Estimates for ideal, clean interfaces

Formula, Theory, Interface separation energy [J/m^2]
ZnF2 (110) with a TiO2 (110) (P42/mnm) overlayer, ML-r2SCAN+rVV10, 0.49